Estimates from a network trained on simulations (not first-principles results)

formula & symmetry & case & method & remark & result \\
\hline
GeK$_5$S$_{10}$Se$_4$Sn$_4$Y & P-1 & - & ML-GW (G0W0 from r2SCAN) & - & predicted band gap 3.54 eV \\
germanium-silicon-sulfur glass (13 at.% Ge, 17 at.% Si and 70 at.% S) & - & - & ML-HSE & a learned potential made the glass & predicted gap without tail states 3.35 eV \\
InPtSi$_2$ & P2$_1$/m & - & ML-r²SCAN & - & predicted band gap 0.00 eV \\
stack of two NaSnPO$_3$F(OH) monolayers & - & - & ML-r2SCAN+rVV10 & this method failed a lab check & work of separation 0.565 J/m² \\
Ti5Nb2Mo5 & C2/m & (111) surface & ML-r²SCAN & - & work function 3.88 eV \\
β-Al$_{0.25}$In$_{0.25}$Ga$_{1.5}$O$_3$/β-(Al$_x$In$_{1-x}$)$_2$O$_3$ (x = 0.75) heterojunction on β-Al$_{1.25}$Ga$_{0.75}$O$_3$(−201) & - & - & an ML model of a dielectric-dependent hybrid+SOC & this method failed a lab check & hole barrier from the first layer into the second 0.16 eV \\
NaHgBr3 & Pnma & - & ML-HSEsol & - & formation energy -0.98 eV/atom \\
Ti8C3N2 & P4mm & (001) surface & ML-r²SCAN & - & surface energy 1.99 J/m2 \\